Machine-learning estimates for known or invented materials.

ML-r²SCAN run on AuGaZrO4 [Cm] finished: ΔE_f = -2.3 eV atom⁻¹
ML-r²SCAN run on tetragonal In1 Rh3 Si4 Sr2 [P-4m2] finished: estimated band gap E_g = 0.0 eV
ML-r²SCAN run on orthorhombic Ag5 Sn3 [Cmmm] finished: Drude plasma energy ħΩ_p = 6.7 eV
ML-HSE06 run on rhombohedral O12 Sc6 W1 [R-3] finished: static dielectric constant κ = 29
ML-r²SCAN+rVV10 run on two-layer SnCl4 slab (remark: this method failed a lab check) finished: work of adhesion = 0.17 J/m2
ML-r²SCAN+rVV10 run on tetragonal Be1 Ga1 In1 Se4 [I-4], neutral Ga vacancy, Ga-rich finished: defect formation enthalpy ΔH_f = 4.2 eV
ML-HSE06 with spin–orbit coupling run on MgSTe (Te fraction 0.25)/Al0.75Ga0.25As0.1875Sb0.8125 heterojunction, coherently strained to (001)-oriented InP (remark: this method failed a lab check) finished: CBM of the second layer relative to the first layer = 0.0 eV
ML-r²SCAN+rVV10 run on orthorhombic Cd1 K1 Se3 Y1 [Cmcm] finished: bulk modulus = 28 GPa
ML-r²SCAN+U run on monoclinic Hf1 O6 Ti2 [P2/c] finished: modulus of rigidity (G) = 90 GPa
ML-r²SCAN+rVV10 run on silicon nitride (10−10) (β-silicon nitride type) with an iridium(111) overlayer (remark: this method failed a lab check) finished: interfacial work of separation = 2.4 J/m2
ML-HSE06 run on orthorhombic Cs2 F2 Mg1 S1 [Pnma] finished: estimated band gap E_g = 4.3 eV
ML-RPBE run on orthorhombic Cu2 O3 Sn1(001) slab [Imm2] finished: DFT (RPBE) adsorption energy for N* = 2.4 eV
ML-r²SCAN+rVV10 run on amorphous 58ZrO2·42TeO2 (remark: a learned potential made the glass) finished: mass density = 5.3 g cm⁻³
ML-r²SCAN run on amorphous Al76Si20Y4 oxide (remark: a learned potential made the glass) finished: estimated energy gap including band tails = 4.3 eV
ML-r²SCAN run on hexagonal Ba8 Be6 Rh5(11-22) slab [P6/mmm] finished: surface energy = 0.5 J/m2
ML-r²SCAN+rVV10 run on P212121 As2O5(101) on P63/mmc MoSe2(0001) (remark: this method failed a lab check) finished: interfacial work of separation = 0.3 J/m2